Values estimated by a neural network:

ML-r2SCAN run on K2Fe3Ge6S13 (space group P2_12_12_1, no. 19) finished: CBM effective mass = 6.7 m_e
ML-r²SCAN+rVV10 run on K2CeCl5 (space group Pnma) finished: CBM effective mass = 46 m_e
ML-r²SCAN+rVV10 run on BaAl2Te2Se2 (space group Cccm) finished: CBM effective mass = 0.45 m_e
ML-r²SCAN+rVV10 run on Na3HoCl6 (space group P2_1/c, no. 14) finished: CBM effective mass = 6.0 m_e
ML-r²SCAN+U run on Ac4Y2Ti3Cr3O14 (space group P1, no. 1) finished: CBM effective mass = 2.21 m_e
ML-r2SCAN run on NbS2F (space group Cc, no. 9) finished: CBM effective mass = 1.04 m_e
ML-r²SCAN+rVV10 run on KMgNb2InCl14 (space group P2_1, no. 4) finished: CBM effective mass = 7.2 m_e
ML-r²SCAN+rVV10 run on Cs8Li3Ta4AgTe16 (space group P6_3, no. 173) finished: CBM effective mass = 2.18 m_e
ML-r2SCAN run on HgCuF4 (space group Pnc2) finished: CBM effective mass = 0.67 m_e
ML-r2SCAN run on In4B6O15 (space group R3) finished: CBM effective mass = 0.55 m_e
ML-r2SCAN run on IrPt(SO4)2 (space group C2/m, no. 12) finished: CBM effective mass = 2.76 m_e
ML-r²SCAN+U run on SrMnTeO6 (space group P2_13, no. 198) finished: CBM effective mass = 7.2 m_e
ML-r2SCAN run on Na4P4O12·2H2O (space group P-1, no. 2) finished: CBM effective mass = 0.54 m_e
ML-r²SCAN+rVV10 run on LiTlHgF4 (space group Amm2, no. 38) finished: CBM effective mass = 0.79 m_e
ML-r2SCAN run on Li4CaBi2 (space group Ibam) finished: CBM effective mass = 0.41 m_e
ML-r2SCAN run on Cs2RbTl3F6 (space group C2/m) finished: CBM effective mass = 0.61 m_e